ML estimates for known or invented materials (not first-principles results):

crystal & space group & system & functional & formation enthalpy [eV] \\
\hline
Pr2Zr2O7 & Fd-3m & neutral Zr vacancy, Zr-rich & ML-r2SCAN+U & 15.41 \\
V4Sn4LaBa7O24 & P-42m & neutral O vacancy defect, under oxygen-rich conditions & ML-r²SCAN & 4.25 \\
NpOS & P4/nmm & neutral O vacancy defect, under oxygen-rich conditions & ML-r²SCAN & 5.68 \\
Y2C2Te & Cmcm & neutral C vacancy defect, under carbon-rich conditions & ML-r²SCAN & 1.57 \\
HfTi2O6 & P2/c & neutral O vacancy, O-rich & ML-r²SCAN & 5.63 \\
nickel antimonate (NiSb2O6) & P-31m & neutral Ni vacancy defect, under nickel-rich conditions & ML-r²SCAN & 6.12 \\
CaGe2S5 & P-1 & neutral Ge vacancy defect, under germanium-rich conditions & ML-r²SCAN & 2.18 \\
Y4Pt5Cu & C2/m & neutral Y vacancy, Y-rich & ML-r²SCAN & 3.63 \\
Cd4BeTe5 & I-4m2 & neutral Te vacancy defect, under tellurium-rich conditions & ML-r2SCAN+rVV10 & 2.45 \\
V7Nb7MgAsO32 & P1 & neutral As vacancy defect, under arsenic-rich conditions & ML-r2SCAN+U & 1.56 \\
Ir2Ti2O7 & Fd-3m & neutral Ir vacancy defect, under iridium-rich conditions & ML-r²SCAN & 0.44 \\
HfTaMo14 & Cmmm & neutral Ta vacancy, Ta-rich & ML-r²SCAN & 3.86 \\
Co2GeTe3 & P-3m1 & neutral Te vacancy defect, under tellurium-rich conditions & ML-r2SCAN+D4 & 2.30 \\
TiPS3 & C2/m & neutral Ti vacancy defect, under titanium-rich conditions & ML-r2SCAN+rVV10 & 4.34 \\
HfCaO & Pmmn & neutral Hf vacancy defect, under hafnium-rich conditions & ML-r2SCAN+rVV10 & 2.74 \\
CrAsSe & P213 & neutral Se vacancy defect, under selenium-rich conditions & ML-r²SCAN & 3.07 \\